Values estimated by a neural network:

With ML-r2SCAN, we obtain for NiRu2YAl4 (R-3m) a largest principal plasma frequency of 4.42 eV.
Calculations on Ca2Ni9Ag (P4/mmm) with ML-r2SCAN yield a largest principal plasma frequency of 3.83 eV.